Machine-learning estimates, not calculations

{"compound": "In2O3", "system": "P on the O site paired with a O vacancy in charge state +1, bixbyite", "method": "ML-r2SCAN", "migration energy [eV]": 2.23}
{"compound": "periclase (MgO)", "system": "Ni at an interstitial site next to Li at a site normally held by Mg", "method": "ML-HSE06", "remark": "shallow levels aren't counted", "transition level above valence band (+2/+1) [eV]": 1.03}
{"compound": "monoclinic ZrO2", "space_group": "P21/c", "system": "Be on Zr's site next to Ti on Zr's site", "method": "estimated HSE06", "remark": "shallow levels aren't counted", "thermodynamic charge transition level (0/-2) from the valence band [eV]": 1.47}
{"compound": "beta-Si3N4", "space_group": "P63/m", "system": "nearest-neighbour pair of Y on the Si sublattice and one Ti atom in place of a host Si atom", "method": "ML-predicted HSE06", "remark": "shallow levels aren't counted", "transition level above valence band (-2/-3) [eV]": 5.74}
{"compound": "HfZrO4", "space_group": "Pc", "system": "Fe_Hf-N_O complex, an ordered alloy", "method": "ML-estimated HSE06", "remark": "shallow levels aren't counted", "(0/-1) level measured from the valence band maximum [eV]": 2.29}
{"compound": "monoclinic HfO2", "system": "B replacing a Hf atom paired with a vacant O site", "method": "ML-estimated HSE06", "remark": "shallow levels aren't counted", "+2/+1 ionization level above the VBM [eV]": 0.63}
{"compound": "c-Si", "system": "interstitial Fe next to interstitial Fe", "method": "surrogate HSE06", "association energy for Fe_i(+1) + Fe_i(+1) → Fe_i–Fe_i(+2) [eV]": 0}
{"compound": "theta-Al2O3", "system": "extra Fe atom between lattice sites in the first coordination shell of one Re atom in place of a host Al atom", "method": "surrogate HSE06", "remark": "shallow levels aren't counted", "thermodynamic +4/+3 level above the valence band [eV]": 1.14}
{"compound": "4H-silicon carbide", "system": "vanadium atom occupying a C lattice site paired with a C monovacancy", "method": "ML-estimated HSE06 hybrid DFT", "pairing energy (energy released on pairing) for neutral defects [eV]": 2.14}
{"compound": "beta-Ga2O3", "space_group": "C2/m", "system": "substitutional silver on the gallium sublattice paired with a strontium atom occupying a gallium site", "method": "ML-estimated HSE06", "remark": "shallow levels aren't counted", "-1/-2 level, VBM-referenced [eV]": 2}
{"compound": "hexagonal La2O3", "system": "substitutional N on the O site with the Nb-on-La substitution as its nearest neighbour", "method": "ML-estimated HSE06", "pair binding energy at total charge +4 [eV]": 0.45}
{"compound": "diamond-cubic Ge", "space_group": "Fd-3m", "system": "one F atom in an interstitial position as a nearest neighbour of F occupying one Ge site", "method": "ML-estimated HSE06", "binding energy (positive if they attract) (F_Ge(+3) + F_i(-1) → F_Ge–F_i(+2)) [eV]": 2.52}
{"compound": "litharge-type SnO", "system": "aluminum at a tin site paired with a chlorine atom occupying an oxygen site", "method": "ML-predicted HSE06", "binding energy of the neutral pair [eV]": 0.85}
{"compound": "rutile GeO2", "system": "complex of an Al_Ge substitution and substitutional indium on the germanium sublattice", "method": "ML-HSE06", "binding energy (positive if they attract) (Al_Ge(-1) + In_Ge(0) → Al_Ge–In_Ge(-1)) [eV]": 0.25}
{"compound": "BN", "space_group": "F-43m", "system": "F_N-Si_B pair", "method": "surrogate HSE06", "remark": "shallow levels aren't counted", "transition level for -1/-3 relative to the VBM [eV]": 5.76}
{"compound": "crystalline InGaZnO4, with Ga and Zn ordered in rows", "system": "F at a site normally held by O with a single Sc atom replacing Ga as its nearest neighbour", "method": "ML-HSE06", "pair binding energy at total charge +1 [eV]": 0.14}